Estimates, from a fitted model

# ML-estimated band gap [eV]; ML-estimated thermal conductivity [W/(m K)]; ML-estimated energy of formation [eV per atom]
Ga2Sn0.85Sr0.15GeS6 = 2.33 1.03 -0.72
NaZn2BCl2O3 = 6.17 2.56 -2.1
Cu0.301Ag0.7Ga4.386Se8.613 = 1.67 1.65 -0.65
HfS0.63Se1.37 = 1.34 4.93 -1.6
Cu0.49Ag0.51In5S8 = 1.48 2.47 -0.68
SAg3I0.8Br0.2 = 1.04 0.217 -0.19
AlTeCo = 0.94 12.4 -0.42
Be2HgCl2O2 = 3.77 2.15 -1.9
P2O4Cl4S3 = 3.55 1.69 -1.1
Dy3In6Na3Pr2S18 = 2.18 1.07 -1.5
Ag2Hg3P2Se9Ti = 1.39 0.338 -0.35
copper(II) titanate = 2.52 4.08 -2.3
Cs1.52Rb2.48HgSe4HO0.5 = 1.79 0.354 -0.9
B15Li = 1.11 54 -0.17
Co3BiF9 = 4.42 1.49 -2.3
CoAuSe4GeAg = 1.06 0.53 -0.25
Ag2W3O10 = 3.06 1.76 -1.8
NaLa6Pd0.7Eu0.3I12 = 0.94 0.53 -1.6
RbCoCuP2O8 = 2.38 2.72 -2.1
CaO0.8Se0.2 = 4.87 7.8 -3.1
KH2SNO3 = 6.50 1.03 -1.2
NaSm(GeS3)2 = 2.56 1.02 -1.1
Pr3MoCl3O6 = 3.05 1.52 -3.0
La0.06Y0.94O1.4H0.2 (Fm-3m, #225) = 5.00 2.61 -3.6